A fitted model's guesses for possibly hypothetical materials (not first-principles results).

Q: What does ML-r2SCAN give for orthorhombic Sc3Fe2Ni4B12 in Immm?
A: The bulk elastic modulus is 224 GPa.